Output of a DFT surrogate for real and hypothetical materials:

We ran ML-DFT-HSE06 on C on P's site in Sr3Ga2P4 (Pnnm) (remark: further charges may be stable) and found that its transition level ε(-/0) measured from the VBM is 0.31 eV.

When a S-on-F substitution (S_{F}) in rhombohedral W2Ag3Na3O6F6 (R-3, #148) is calculated with ML-r2SCAN with HSE06 band edges (remark: further charges may be stable), the transition level ε(-/0) measured from the VBM is 1.56 eV.

We ran ML-r2SCAN+rVV10 with HSE06 band edges on a W-on-Nb substitution (W_{Nb}) in monoclinic MoZn2NbLa2O10 (P21/c, #14) (remark: further charges may be stable) and found that its transition level ε(-/0) measured from the VBM is 2.32 eV.

We ran ML-DD-RSH-CAM on a missing La atom (v_{La}) in hexagonal InLa3SiTe7 (P63, #173) (remark: further charges may be stable) and found that its transition level ε(-/0) measured from the VBM is 0.20 eV.

When Sb on Te's site in PbSnTe2 (R3m) is calculated with ML-r2SCAN+rVV10 with HSE06 band edges (remark: further charges may be stable), the transition level ε(-/0) measured from the VBM is 0.00 eV.

When an Al-on-Ge substitution (Al_{Ge}) in monoclinic CdCu2GeTe2Se2 (C2, #5) is calculated with ML-r2SCAN+rVV10 with HSE06 band edges (remark: further charges may be stable), the transition level ε(-/0) measured from the VBM is 0.02 eV.

When a N-on-O substitution (N_{O}) in orthorhombic ZrLu2O5 (Cmcm, #63) is calculated with ML-r2SCAN with HSE06 band edges (remark: further charges may be stable), the transition level ε(-/0) measured from the VBM is 1.98 eV.

When a Mn-on-Hf substitution (Mn_{Hf}) in monoclinic HfO2 (P21/c, #14) is calculated with ML-PBE0 (remark: further charges may be stable), the transition level ε(-/0) measured from the VBM is 1.85 eV.

We ran ML-DFT-HSE06 on a C-on-O substitution (C_{O}) in hexagonal BeO (P63mc, #186) (remark: further charges may be stable) and found that its transition level ε(-/0) measured from the VBM is 4.26 eV.

When Cr on Zn's site in MgZn3Se4 (I-42m) is calculated with ML-r2SCAN with HSE06 band edges (remark: further charges may be stable), the transition level ε(-/0) measured from the VBM is 2.35 eV.

When interstitial H (H_{i}) in monoclinic TiSe2O6 (P21/c, #14) is calculated with ML-DFT-HSE06 (remark: further charges may be stable), the transition level ε(-/0) measured from the VBM is 3.54 eV.

When a missing N atom (v_{N}) in orthorhombic BeSiN2 (Pna21, #33) is calculated with ML-r2SCAN with HSE06 band edges (remark: further charges may be stable), the transition level ε(-/0) measured from the VBM is 5.04 eV.